Machine-learning estimates.

Q: What does ML-r²SCAN give for the (100) surface of Ba2O(SO4) [I4/mcm]?
A: The surface energy per unit area is 0.35 J/m^2.

Q: What does ML-r²SCAN give for ZnGeAsP (001) [I2₁2₁2₁, orthorhombic]?
A: The surface energy per unit area is 0.84 J/m^2.

Q: What does ML-r²SCAN give for TiTaB₂ (20-1) [P2₁/m, monoclinic]?
A: The surface energy per unit area is 3.49 J/m^2.

Q: What does ML-r²SCAN give for Sb₆O (13-2) [C2/c, monoclinic]?
A: The surface energy per unit area is 0.19 J/m^2.

Q: What does ML-r2SCAN+rVV10 give for Na₃Ho₂Te₁₁ (001) [Immm, orthorhombic]?
A: The surface energy per unit area is 0.27 J/m^2.

Task: estimate the ML-r²SCAN result for Rb₄Si₅O₁₂ (101) [P-4, tetragonal].
Answer: surface energy per unit area 0.75 J/m^2

Q: What does ML-r²SCAN give for Ti₉O₂I₈ (001) [P-1, triclinic]?
A: The surface energy per unit area is 0.03 J/m^2.

Q: What does ML-r²SCAN give for Nb₃Mn (001) [Cmme, orthorhombic]?
A: The surface energy per unit area is 2.13 J/m^2.